Predictions of a model fitted to DFT for real and hypothetical materials (not simulated directly):

Compound; Symmetry; Functional; Result
monoclinic Ca₃Ta₃Cr₂O₁₃; No. 6; ML-r2SCAN; direction-averaged coefficient of linear thermal expansion (CLTE) at 300 K 7.1 ppm/K
rhombohedral Sr₃ScCoO₆; No. 167; ML-r2SCAN; direction-averaged coefficient of linear thermal expansion (CLTE) at 300 K 10.4 ppm/K
orthorhombic La₂SnO₂Po₃; No. 62; ML-r2SCAN; direction-averaged coefficient of linear thermal expansion (CLTE) at 300 K 15.9 ppm/K
trigonal BaCa₂LaTa₉Co₂Ni₉; No. 156; ML-r2SCAN, quasi-harmonic to first order; direction-averaged linear expansion coefficient αL(300 K) computed with the r2SCAN functional 8.6 ppm/K
hexagonal europium disilicide; No. 191; ML-r2SCAN, quasi-harmonic to first order; direction-averaged linear expansion coefficient αL(300 K) computed with the r2SCAN functional 16.4 ppm/K
tetragonal CaPdAlAs₂; No. 119; ML-r2SCAN, quasi-harmonic to first order; direction-averaged linear expansion coefficient αL(300 K) computed with the r2SCAN functional 15.9 ppm/K
Ba2HfZrS6; Fm-3m; ML-r2SCAN, quasi-harmonic to first order; direction-averaged linear expansion coefficient αL(300 K) computed with the r2SCAN functional 10.6 ppm/K
monoclinic Cr₆CoRu₂C₃; No. 6; ML-r2SCAN, quasi-harmonic to first order; direction-averaged linear expansion coefficient αL(300 K) computed with the r2SCAN functional 8.1 ppm/K